At the ML-r2SCAN+rVV10 level, a bilayer of HfZrSe4 (remark: this method failed a lab check) shows a work of adhesion of 0.285 J/m2.

At the ML-r2SCANh level, Al6Be6GeLiO18 (P1, No. 1) shows a high-frequency dielectric constant of 3.27.

According to ML-r2SCAN+rVV10, monolayer WS2 on Sc(0001) has a work of adhesion W_adh for rigid separation of 2.00 J/m2.

At the ML-r2SCAN meta-GGA level, P2Re2RhTa3Zr (Cmmm, No. 65) shows a predicted band gap of 0.00 eV.

According to an ML model of a dielectric-dependent hybrid+SOC, LaScO3/PbSnO3 on KTaO3(001) (remark: this method failed a lab check) has a VBM of LaScO3 relative to PbSnO3 of -0.50 eV.

According to ML-r2SCAN+rVV10, ScTe2Ti (Cmce, No. 64) has a shear modulus G of 38.2 GPa.

At the ML-r2SCAN+rVV10 level, F6NNbO2 (100) (Pbcn, No. 60) shows an ionization energy of 9.92 eV.

According to ML-r2SCAN meta-GGA, In2O5Ta (C2/c, No. 15) has a hole effective mass m_p* of 2.54 mₑ.